Formula & Functional & Remark & Energy per unit area required to separate the layers [J/m2] \\
\hline
bilayer CrSbSe4 & ML-r2SCAN+rVV10 & this method failed a lab check & 0.304 \\
bilayer PdBr2 & ML-r2SCAN+rVV10 & this method failed a lab check & 0.262 \\
bilayer of LaSe$_3$ & ML-r2SCAN+rVV10 & this method failed a lab check & 0.343 \\
bilayer of VS$_2$Cl$_2$ & ML-r2SCAN+rVV10 & this method failed a lab check & 0.223 \\
bilayer of Ti$_2$PTe$_2$ & ML-r2SCAN+rVV10 & this method failed a lab check & 0.371 \\
bilayer of Sb$_3$Te$_4$Cl & ML-r2SCAN+rVV10 & this method failed a lab check & 0.299 \\
bilayer MgS & ML-r2SCAN+rVV10 & this method failed a lab check & 0.290 \\
bilayer Sb2Se2S & ML-r2SCAN+rVV10 & this method failed a lab check & 0.297 \\
bilayer of TaSe$_2$I$_2$ & ML-r2SCAN+rVV10 & this method failed a lab check & 0.233 \\
bilayer Ti2PSe2 & ML-r2SCAN+rVV10 & this method failed a lab check & 0.374 \\
bilayer of HgCdAsBr & ML-r2SCAN+rVV10 & this method failed a lab check & 0.356 \\
bilayer of ClOI & ML-r2SCAN+rVV10 & this method failed a lab check & 0.264 \\
bilayer of TaCaTe$_4$ & ML-r2SCAN+rVV10 & this method failed a lab check & 0.348 \\
bilayer of GaSnTe & ML-r2SCAN+rVV10 & this method failed a lab check & 0.243 \\
bilayer of (AsO)$_2$SO$_4$ & ML-r2SCAN+rVV10 & this method failed a lab check & 0.283 \\
bilayer Zr2AsS2 & ML-r2SCAN+rVV10 & this method failed a lab check & 0.330 \\